Estimated by a model fitted to DFT

| crystal | theory | remark | work of separation [J/m²] |
|---|---|---|---|
| hexagonal Ti2InN(0001) on a cubic CoAl(110) substrate | surrogate r2SCAN+rVV10 | - | 4.86 |
| face-centered cubic Au(110) on a cubic SnF3(110) substrate | surrogate r2SCAN+rVV10 | this method failed a lab check: work of separation | 0.46 |
| monoclinic MoTe2(001) on a face-centered cubic Pd(111) substrate | surrogate r2SCAN+rVV10 | - | 1.85 |
| hexagonal Sr(10-10) on a tetragonal Cr5B3(101) substrate | surrogate r2SCAN+rVV10 | - | 2.43 |
| Fm-3m Na2Te(110) on P42/nmc HfO2(100) | surrogate r2SCAN+rVV10 | - | 1.05 |
| loellingite FeAs2(101) on a tetragonal LaCuOSe(100) substrate | surrogate r2SCAN+rVV10 | - | 1.09 |
| hexagonal LiO(10-12) on a cubic antiperovskite Na3OCl(110) substrate | surrogate r2SCAN+rVV10 | - | 1 |
| monoclinic Pt3Si(110) on a fcc Cu(100) substrate | surrogate r2SCAN+rVV10 | - | 3.49 |
| tetragonal Mo3B2(100) on a cubic LaMg2(111) substrate | surrogate r2SCAN+rVV10 | - | 3.09 |
| 1T-PtTe2(0001) on a hexagonal YSF(0001) substrate | surrogate r2SCAN+rVV10 | this method failed a lab check: work of separation | 0.38 |
| orthorhombic Ru5Si3(100) on an orthorhombic Ag3Sn(001) substrate | surrogate r2SCAN+rVV10 | - | 2.76 |
| 3C-Ag(111) on an orthorhombic Ag3Sn(100) substrate | surrogate r2SCAN+rVV10 | - | 2.13 |
| CsCl-type TiTc(110) on a cubic YNiBi(100) substrate | surrogate r2SCAN+rVV10 | this method failed a lab check: work of separation | 2.61 |
| hexagonal Pt2B(0001) on a cubic LuMg(100) substrate | surrogate r2SCAN+rVV10 | - | 4.54 |
| γ-Ni(111) on a tetragonal KGa3(112) substrate | surrogate r2SCAN+rVV10 | this method failed a lab check: work of separation | 2.47 |
| Fm-3m InTe(111) on P-3m1 SrZn2As2(0001) | surrogate r2SCAN+rVV10 | this method failed a lab check: work of separation | 0.79 |
| Na(110)/Pt-terminated delafossite-structured PtCoO2(0001) interface | surrogate r2SCAN+rVV10 | this method has passed no lab check, and failed one on pairs that react | 2.32 |
| orthorhombic IrGe(001) on a t-HfO2(001) substrate | surrogate r2SCAN+rVV10 | this method failed a lab check: work of separation | 0.89 |
| rhombohedral RbHoS2(0001) on a tetragonal AgAuF4(112) substrate | surrogate r2SCAN+rVV10 | - | 0.79 |
| cubic ZrB12(100) on a cubic Ca(100) substrate | surrogate r2SCAN+rVV10 | - | 2.57 |
| hexagonal Ta2GaC(0001) on a tetragonal BaMoO4(101) substrate | surrogate r2SCAN+rVV10 | this method failed a lab check: work of separation | 1.14 |
| R-3 La4Ti3O12(10-14) on I-4 Cu2ZnSnS4(100) | surrogate r2SCAN+rVV10 | - | 1.18 |
| Pm-3m K3AuO(110) on Fm-3m CaF2(110) | surrogate r2SCAN+rVV10 | - | 0.43 |
| MgCu2-type NdPt2(110) on a tetragonal Na2HgO2(110) substrate | surrogate r2SCAN+rVV10 | this method failed a lab check: work of separation | 2.04 |
| orthorhombic Pt2Ge3(201) on a hexagonal Ti3Se4(10-10) substrate | surrogate r2SCAN+rVV10 | - | 1.7 |
| orthorhombic perovskite LaCrO3(100) on a cubic SrTiO3(110) substrate | surrogate r2SCAN+rVV10 | - | 3.21 |
| cubic VN(100) on a tetragonal CoPt(001) substrate | surrogate r2SCAN+rVV10 | - | 3.62 |
| P42/mnm SnO2(100) on Fddd RuGa2(111) | surrogate r2SCAN+rVV10 | - | 1.47 |
| tetragonal Ba2ZnN2(101) on a PbFCl-type NdSF(001) substrate | surrogate r2SCAN+rVV10 | - | 0.57 |
| orthorhombic CaZrO3(010) on an orthorhombic perovskite BaTiO3(010) substrate | surrogate r2SCAN+rVV10 | - | 1.38 |
| Hf(0001)/CuAl2-structured Ni2B(101) interface | surrogate r2SCAN+rVV10 | this method has passed no lab check, and failed one on pairs that react | 4.9 |
| CsCl-type HoRh(100) on an orthorhombic V3B4(001) substrate | surrogate r2SCAN+rVV10 | - | 4.71 |